Machine-learning estimates, not calculations

β-Ga2O3 (C2/m), K on Ga's site next to interstitial Cl by ML-HSE06 (remark: shallow levels aren't counted) → transition level above valence band (0/-1) 1.23 eV
bixbyite In2O3 (Ia-3), single K atom replacing In adjacent to a single Be atom replacing In by estimated HSE06 → neutral complex dissociation energy 1.92 eV